Source of all values: a machine-learned model estimating the named method's output, not calculations or measurements. Some random noise has been added.

Turning to an overlayer of Mg (0001) on Mo$_{2}$C (111) (ζ-Fe2N structure) with 11.2 atoms of chlorine per square nanometre at the buried interface (remark: this method has passed no lab check, and failed one on pairs that react), the ML-r2SCAN+rVV10 impurity-modified work of separation amounts to 0.8 J/m^2.
Evaluating the cluster binding energy (isolated neutral vacancy and dopants minus the neutral cluster) for the In2P2V complex in diamond-cubic Ge (Fd-3m) with ML-HSE06 hybrid DFT gives 4.25 eV.
When the Ge2Zn2V complex in Si (remark: all defects neutral) is treated with ML-HSE06 hybrid DFT, the total binding energy is 4.71 eV.
Using ML-r2SCAN meta-GGA, we find that the interfacial segregation energy (energy at the preferred interface site, taking the semiconductor interior as zero) for a single aluminum atom replacing Si at the interface between RhGe and Si (100) (remark: an idealized interface) is -1.9 eV.
Going by ML-HSE06 hybrid DFT, the cluster binding energy (isolated neutral vacancy and dopants minus the neutral cluster) for the Se2V complex in diamond-cubic Ge (Fd-3m) should be 4.5 eV.
Method: ML-r2SCAN meta-GGA; property: impurity-modified work of separation; structure: Cu$_{3}$Au (111) on IrO$_{2}$ (110) (rutile structure) with fluorine at an areal density of 8.3 nm^-2 between them (remark: not checked against measurements); value: about 1.2 J/m^2.
[ML-r2SCAN+rVV10] The work of separation for Ru (0001) on HfO$_{2}$ (001) (baddeleyite structure) with a sheet density of 3.8e14 oxygen atoms per cm² where the two meet (remark: this method failed a lab check: a work of adhesion's change between two substrates) is 2.1 J/m^2.
